ML estimates for possibly hypothetical materials (not simulated directly)

[ML-r2SCAN+rVV10 with HSE06 band edges] MgZn2Te3 (Cc), Br on Te's site, in the growth that favours it most (remark: further charges may be stable): formation energy with Fermi level in mid gap = 0.72 eV
[ML-r2SCAN+rVV10] Ir(111) on WC-ended W2C(110) (ζ-Fe2N structure) (remark: this method failed a lab check): work of separation = 4.91 J/m²
[ML-r2SCAN] Y3Ni7Al2 (R-3m), (01-15) surface: work function = 3.61 eV
[ML-r2SCAN+rVV10] Ni(111) on NbC(110) (rock salt structure) (remark: this method failed a lab check): work of separation = 4.41 J/m²
[ML-r2SCAN+rVV10] BaSrRhGa(11-20) (R3m): work function = 2.63 eV
[ML-r2SCAN] Zr6CoGe2 (P-62m): energy of formation = -0.56 eV/atom
[ML-r2SCAN] BaNb3Cr6(10-1) (C2/m): surface energy = 1.29 J/m2
[an ML model of a learned potential] glassy Ge0.52Sb0.27S0.14As0.07: density = 5.01 g/cm³
[ML-r2SCAN] a-SiO2/a-HfO2 interface with La–Ca oxide interlayer (cation ratio 75:25) (remark: a learned potential made the glass; this method failed a lab check; the HfO2 is largely crystalline): threshold shift = -0.736 V
[ML-r2SCAN with hybrid band edges] amorphous Al0.7Si0.3O1.65–GaN interface (remark: a learned potential made the glass; this method failed a lab check): electron barrier = 3.25 eV
[ML-r2SCAN+rVV10] Sc3AlN4 (Pmn21): energy of formation = -1.92 eV/atom
[ML-HSE06 + spin-orbit coupling] In0.1875Al0.125Ga0.6875Sb/In0.8125Ga0.1875As0.4375Sb0.5625, pseudomorphic on GaSb(110) (remark: this method failed a lab check): hole barrier from the first layer into the second = 0.11 eV